| formula | symmetry | method | predicted energy band gap [eV] |
|---|---|---|---|
| In2Bi2Te5 | P-3m1, #164 | ML-r2SCAN+rVV10 | 0.00 |